Approximate values from a learned model for materials that may not exist (not first-principles results):

Q: What does ML-DFT-r2SCAN give for NiPt<sub>5</sub>Ga<sub>2</sub> in Pbam, orthorhombic?
A: The plasma frequency is 3.3 eV.

Task: estimate the ML-DFT-r2SCAN result for Ba5Sn6Pt3 in P6322 (remark: without LO-TO splitting).
Answer: highest zone-center phonon frequency 169 cm-1

Q: What does ML-DFT-r2SCAN give for V<sub>6</sub>MoS<sub>14</sub> in P6<sub>3</sub>/m, hexagonal?
A: The formation energy is -1.0 eV/atom.

Task: estimate the ML-DFT-r2SCAN result for Li<sub>2</sub>Fe<sub>2</sub>OTe<sub>3</sub> in P-4m2, tetragonal.
Answer: bulk modulus 31 GPa

Task: estimate the ML-DFT-r2SCAN result for Ta with Os in solid solution (550 K).
Answer: free energy of segregation to grain boundaries -0.4 eV

Task: estimate the ML-r2SCAN+rVV10 with HSE06 band edges result for BaSnO<sub>3</sub>(100)/CaF<sub>2</sub>(110), lattice match 3.
Answer: valence offset (film less substrate) 2.8 eV

Task: estimate the ML-r2SCAN+rVV10 with HSE06 band edges result for Cu<sub>3</sub>TaSe<sub>4</sub>(110)/Si(111).
Answer: valence offset (film less substrate) -0.8 eV

Q: What does ML-DFT-r2SCAN give for Cs<sub>3</sub>RbCo<sub>4</sub>Pt<sub>2</sub>S<sub>12</sub> in P-3m1, trigonal?
A: The shear modulus is 21 GPa.

Q: What does ML-r2SCAN+rVV10 give for C12H14I2Li2O8 in P-1?
A: The hole mass is 6 m_e.

Task: estimate the ML-r2SCAN+rVV10 result for GdCd<sub>7</sub>Zn<sub>8</sub>GeTe<sub>7</sub>Se<sub>8</sub> in R3m, rhombohedral.
Answer: bulk modulus 52 GPa

Q: What does ML-DFT-r2SCAN give for an YZr gate on Al<sub>2</sub>O<sub>3</sub>, with 2 O/nm² at the interface (remark: a learned potential made the glass)?
A: The unrelaxed work of separation is 3.6 J/m².

Task: estimate the ML-DFT-r2SCAN result for BaMo<sub>6</sub>Se<sub>6</sub> in P-6, hexagonal.
Answer: estimated band gap 0.0 eV

Q: What does ML-DFT-r2SCAN give for CaTiV2O8 in Pna21?
A: The mean electron effective mass is 2.1 m_e.

Task: estimate the ML model of a dielectric-dependent hybrid+SOC result for NaTaO3/AgSbO3 on LaAlO3(001) (remark: this method failed a lab check).
Answer: electron barrier from the first layer into the second -2.3 eV

Task: estimate the ML-r2SCAN+rVV10 result for bilayer Al<sub>2</sub>Si<sub>4</sub>O<sub>11</sub> (remark: this method failed a lab check).
Answer: work of separation 0.24 J/m²

Q: What does ML-DFT-r2SCAN give for amorphous SiO2/HfO2 with an oxide layer of 75% B and 25% Al (remark: a learned potential made the glass; this method failed a lab check; the HfO2 is largely crystalline)?
A: The threshold shift is -0.11 V.

Task: estimate the ML-DFT-HSE06 result for AlV<sub>4</sub>InSi<sub>2</sub>Pd<sub>10</sub> in F222, orthorhombic.
Answer: estimated band gap 0.0 eV

Q: What does ML-DFT-r2SCAN give for Hf3Co4Be7Pd in Fm-3m?
A: The formation energy is -0.3 eV/atom.

Task: estimate the ML-r2SCAN+rVV10 result for an isolated Ga solute atom in Na (sodium) in C2/m, monoclinic.
Answer: heat of solution from its element 0.1 eV

Task: estimate the ML-DFT-r2SCAN result for the (10-10) surface of MgCo2B2PtW2 in P31m.
Answer: work function 4.3 eV

Task: estimate the ML-DFT-r2SCAN result for Pr<sub>2</sub>Re<sub>3</sub>In<sub>5</sub> in P4/mnc, tetragonal.
Answer: bulk modulus 104 GPa

Q: What does an ML model of a learned potential give for a-Ga<sub>30</sub>As<sub>4</sub>Te<sub>66</sub> (at.%)?
A: The density is 5.2 g/cm³.

Task: estimate the ML-r2SCAN+rVV10 with HSE06 band edges result for Immm Na2PtO2(011) on P21/c TaON(100).
Answer: valence offset (film less substrate) 1.7 eV

Task: estimate the ML-r2SCAN+rVV10 result for Sb<sub>2</sub>Te<sub>2</sub>S in P-1, triclinic (remark: without LO-TO splitting).
Answer: highest zone-center phonon frequency 300 cm-1

Task: estimate the ML-DFT-r2SCAN result for a neutral vacant O site in BaZnSi<sub>2</sub>O<sub>6</sub> in C2/c, monoclinic (oxygen chemical potential at its upper limit).
Answer: formation energy 5.4 eV

Q: What does ML-r2SCANh give for ZrTa2O7 in P1 (remark: without LO-TO splitting)?
A: The highest zone-center phonon frequency is 934 cm-1.

Task: estimate the ML-r2SCAN+rVV10 result for MgCd3Sb2As6 in P1.
Answer: bulk modulus 53 GPa

Q: What does an ML model of the study of a defect (r2SCAN+rVV10, against HSE06's band edges, with one trapped carrier's self-interaction removed) give for a Pt substitutional on Pb in PbO (lead(II) oxide) in Pbcm, orthorhombic (remark: further charges may be stable)?
A: The defect's formation energy in mid-gap, under the growth that favours it is 1.8 eV.

Task: estimate the ML-r2SCAN with HSE06 band edges result for a Ti antisite on the N site in Zn<sub>5</sub>Ti<sub>2</sub>N<sub>6</sub> in C2/m, monoclinic (remark: further charges may be stable).
Answer: transition level above valence band (+1/0) 1.7 eV

Task: estimate the ML-r2SCAN+rVV10 and HSE06 result for ZnMnGa<sub>4</sub>Se<sub>8</sub> in P-4, tetragonal.
Answer: static dielectric constant 9

Q: What does ML-DFT-r2SCAN give for a-(SiO<sub>2</sub>)<sub>0.974</sub>(Y<sub>2</sub>O<sub>3</sub>)<sub>0.026</sub> (remark: a learned potential made the glass)?
A: The formation energy is -3.0 eV/atom.

Task: estimate the ML-r2SCAN+rVV10 result for the (213) surface of Cu2PdAsTe4 in I-42m.
Answer: surface energy 0.5 J/m2